Estimated by a model fitted to DFT

1. YZn (110) [Pm-3m]/Cu (111) [Fm-3m] stack: estimated r2SCAN+rVV10 work of separation 2.9 J/m²